{"compound": "BaSe2O6F2", "space_group": "P21/c", "method": "ML-r²SCAN+rVV10 shifted to the HSE06 gap", "linear absorption coefficient (direct transitions, 589 nm) [per μm]": 0}
{"compound": "Ca3CoMnO6", "space_group": "R-3c", "method": "ML-r²SCAN shifted to the HSE06 gap", "linear absorption coefficient (direct transitions, 589 nm) [per μm]": 0}
{"compound": "CoPtSeO6", "space_group": "C2/c", "method": "ML-r²SCAN+U shifted to the HSE06 gap", "linear absorption coefficient (direct transitions, 589 nm) [per μm]": 0}
{"compound": "HfTl2ThBr8", "space_group": "P2/m", "method": "ML-r²SCAN+rVV10 shifted to the HSE06 gap", "linear absorption coefficient (direct transitions, 589 nm) [per μm]": 0}
{"compound": "BaGa2Sb2O7", "space_group": "R32", "method": "ML-r²SCAN shifted to the HSE06 gap", "linear absorption coefficient (direct transitions, 589 nm) [per μm]": 0}
{"compound": "CdAg2Br2Cl2", "space_group": "Ama2", "method": "ML-r²SCAN+rVV10 shifted to the HSE06 gap", "linear absorption coefficient (direct transitions, 589 nm) [per μm]": 0}
{"compound": "MgOsBr6", "space_group": "C2/m", "method": "ML-r²SCAN+rVV10 shifted to the HSE06 gap", "linear absorption coefficient (direct transitions, 589 nm) [per μm]": 4}
{"compound": "Si6H2C2N2F5", "space_group": "P2", "method": "ML-r²SCAN+rVV10 shifted to the HSE06 gap", "linear absorption coefficient (direct transitions, 589 nm) [per μm]": 0}
{"compound": "Ag2MnSiS4", "space_group": "Pc", "method": "ML-r²SCAN shifted to the HSE06 gap", "linear absorption coefficient (direct transitions, 589 nm) [per μm]": 0}
{"compound": "Zn2MnO4", "space_group": "P4122", "method": "ML-r²SCAN shifted to the HSE06 gap", "linear absorption coefficient (direct transitions, 589 nm) [per μm]": 0}
{"compound": "GaZn4O12", "space_group": "C2/c", "method": "ML-r²SCAN+U shifted to the HSE06 gap", "linear absorption coefficient (direct transitions, 589 nm) [per μm]": 0}
{"compound": "C24H22K2O12N4", "space_group": "P-1", "method": "ML-r²SCAN+rVV10 shifted to the HSE06 gap", "linear absorption coefficient (direct transitions, 589 nm) [per μm]": 0}
{"compound": "CaMnHf2O6", "space_group": "P42mc", "method": "ML-r²SCAN+U shifted to the HSE06 gap", "linear absorption coefficient (direct transitions, 589 nm) [per μm]": 0}
{"compound": "C17H17TiO3", "space_group": "P31m", "method": "ML-r²SCAN+rVV10 shifted to the HSE06 gap", "linear absorption coefficient (direct transitions, 589 nm) [per μm]": 0}
{"compound": "SrGeBiI", "space_group": "R-3m", "method": "ML-r²SCAN+rVV10 shifted to the HSE06 gap", "linear absorption coefficient (direct transitions, 589 nm) [per μm]": 22}
{"compound": "Pb(O2)5", "space_group": "P4/mcc", "method": "ML-r²SCAN+rVV10 shifted to the HSE06 gap", "linear absorption coefficient (direct transitions, 589 nm) [per μm]": 2}